ML-RPBE gives a Li2Ca8Cu5Si2Rh9(13-1) slab in #1 a *CO adsorption energy ΔE from RPBE of -2.12 eV. an ML model of the study of adsorption in HSE06+D4 (starting from r2SCAN's structures) predicts that the (110) surface of YbNiIn2 in Cmcm has a H adsorption energy (HSE06+D4) of -0.53 eV. ML-BEEF-vdW, on RPBE's structures predicts that a V6MoCr(100) slab in #123 has a BEEF-vdW oxygen adsorption energy E_ads of -2.67 eV. an ML model of the study of adsorption in HSE06+D4 (starting from r2SCAN's structures) gives an Y3Sc3B10O24(10-14) slab in #167 an OH adsorption energy (HSE06+D4) of 1.50 eV.